ML-r2SCAN+rVV10 predicts that KRbMg2As2 [C2/m] has a Debye temp. of 254 K.

ML-r2SCAN predicts that Hg3Ba5 [P63/mcm] has a Debye temp. of 102 K.

ML-r2SCAN gives Mg2Ga3Ge [Fmmm] a Debye temp. of 210 K.

ML-r2SCAN predicts that Ir3Co [Pm-3m] has a Debye temp. of 424 K.

ML-r2SCAN gives Ag2PtPd3 [P21/m] a Debye temp. of 261 K.

ML-r2SCAN predicts that Au3Pd13Mg9Ca4 [R-3m] has a Debye temp. of 269 K.

ML-r2SCAN gives Sn9Ru5Ca2 [I4/mmm] a Debye temp. of 321 K.

ML-r2SCAN predicts that Pt2La5Ge [Amm2] has a Debye temp. of 150 K.

ML-r2SCAN predicts that LiMgPdSn-type AlNiCoMn has a Debye temp. of 577 K.

ML-r2SCAN gives Ag2LiAs3S3F6 [Pm] a Debye temp. of 176 K.

ML-r2SCAN predicts that YCo2As2 [I4/mmm] has a Debye temp. of 408 K.

ML-r2SCAN predicts that Ag3Ga16In3La7 [P4/mmm] has a Debye temp. of 278 K.

ML-r2SCAN predicts that InZr2ScB [P4/mmm] has a Debye temp. of 465 K.

ML-r2SCAN predicts that Al4FePu [Pmma] has a Debye temp. of 411 K.

ML-r2SCAN gives Ru3Sn5In10Ho3 [P4/mmm] a Debye temp. of 237 K.

ML-r2SCAN gives In2Y5Sr4Ba4Cs [P-3m1] a Debye temp. of 141 K.

ML-r2SCAN predicts that La2Si5 [Pmmn] has a Debye temp. of 377 K.

ML-r2SCAN predicts that CuCaF4 [I4/mcm] has a Debye temp. of 447 K.

ML-r2SCAN predicts that PrOCl [P4/nmm] has a Debye temp. of 330 K.

ML-r2SCAN gives Pb2Zn2Ba3SeO12 [Fmmm] a Debye temp. of 369 K.

ML-r2SCAN predicts that ScMnSe3 [R-3] has a Debye temp. of 259 K.

ML-r2SCAN+rVV10 gives TaS4 [C2/c] a Debye temp. of 185 K.

ML-r2SCAN+rVV10 gives Sn6Y8La4Ge3S3 [P-6m2] a Debye temp. of 307 K.

ML-r2SCAN+U predicts that MoMg3O8 [Cc] has a Debye temp. of 542 K.

ML-r2SCAN predicts that AuPtRu8Pd10 [I222] has a Debye temp. of 368 K.

ML-r2SCAN+rVV10 predicts that Hf2N2Te [P-3m1] has a Debye temp. of 357 K.

ML-r2SCAN gives Be2SrB [C2/m] a Debye temp. of 517 K.

ML-r2SCAN gives TaSc2P2 [P4/mbm] a Debye temp. of 484 K.

ML-r2SCAN predicts that Ho3NdO6 [P21/m] has a Debye temp. of 400 K.

ML-r2SCAN predicts that Pa6Fe6Si3Ge2Pt3 [P4/mmm] has a Debye temp. of 272 K.

ML-r2SCAN predicts that HfRhY2O6 [P21/c] has a Debye temp. of 444 K.

ML-r2SCAN predicts that Ni5Ga2Au [Cmmm] has a Debye temp. of 399 K.